Crystal  Space group  Functional  Elastic constant (C12) [GPa]
Mg5PtAg4  P4/mmm  ML-DFT-r2SCAN  73